These calculated values have been blurred a little, so none is exact

compound  space group  case  theory  remark  result
AlAs  F-43m  interstitial Pd atoms, q = 0, zinc-blende  approximate r2SCAN  The lowest form's or the saddle's largest moves, in the smaller cell and then in HSE06, add up to over 0.8 Å, so HSE06's value is less sure  migration enthalpy (in all three dimensions) 0.13 eV
ZrO2  P42/nmc  Cl migration by the interstitial mechanism, tetragonal, charge +1  approximate r2SCAN  r2SCAN's barrier changed by -1.27 eV from the smaller supercell to the larger, so it may not be converged in the cell's size; With this defect the whole of the smaller supercell can distort from the tetragonal structure, and fall in r2SCAN by 1.2 eV  kinetic barrier to long-range diffusion (within the (0 0 1) plane) 0.73 eV